Surrogate-model predictions

[ML-HSE06] theta-Al2O3 in C2/m, Na replacing an Al atom paired with a Cl interstitial: fixed-charge binding energy for Na_Al(+1) + Cl_i(+2) → Na_Al–Cl_i(+3) = 1.05 eV
[surrogate HSE06] 4H-SiC in P63mc, Ge_Si substitutional defect and interstitial Cu side by side: binding energy (positive if they attract) (Ge_Si(0) + Cu_i(-1) → Ge_Si–Cu_i(-1)) = 0.04 eV
[ML-HSE06] Hf0.5Zr0.5O2 in hafnia's polar orthorhombic form, with Hf and Zr in alternate (001) planes, complex of one W atom in place of a host Zr atom and substitutional Mg on the Hf site at nearest-neighbour separation: association energy for Mg_Hf(0) + W_Zr(+2) → Mg_Hf–W_Zr(+2) = 0.43 eV
[estimated HSE06] monoclinic ZrO2, B atom occupying a Zr site next to a Cr interstitial: binding energy associated with B_Zr(-1) + Cr_i(0) → B_Zr–Cr_i(-1) = 1.56 eV
[estimated HSE06] alpha-quartz SiO2 in P3221, Al on Si's site next to interstitial Li: binding energy (positive if they attract) (Al_Si(0) + Li_i(+1) → Al_Si–Li_i(+1)) = 0.27 eV
[estimated HSE06] crystalline InGaZnO4, with Ga and Zn ordered in rows, first-neighbour pair formed by Li substituting for Ga and the Cd-on-Zn substitution: binding energy for E_F pinned at the valence band's top = 0.06 eV
[surrogate HSE06] polar orthorhombic HfO2, B on Hf's site next to Zr on Hf's site: energy lowering upon pairing, B_Hf(0) + Zr_Hf(0) → B_Hf–Zr_Hf(0) = 0.03 eV
[estimated HSE06] germanium, S substituting for Ge and one Lu atom in place of a host Ge atom on neighbouring sites: complex binding energy for total charge 0 = 1.34 eV
[ML-predicted HSE06] zinc-blende GaAs, Mg occupying one Ga site paired with one F atom in an interstitial position at nearest-neighbour distance: binding energy (positive if they attract) (Mg_Ga(-1) + F_i(-1) → Mg_Ga–F_i(-2)) = 0.01 eV
[surrogate HSE06] zinc-blende ZnSe, Nb at a site normally held by Zn and the C_Zn substitutional defect on neighbouring sites: charge-conserving binding energy for C_Zn(0) + Nb_Zn(+1) → C_Zn–Nb_Zn(+1) = 0.52 eV
[ML-estimated HSE06] diamond cubic Si, complex of a chlorine atom occupying a silicon site and substitutional gallium on the silicon sublattice: binding energy (positive if they attract) (between neutral defects) = 2.3 eV
[ML-predicted HSE06] wurtzite GaN in P63mc, complex of a single Si atom replacing Ga and the Ga vacancy at nearest-neighbour separation: binding energy of the 0 complex = 0.89 eV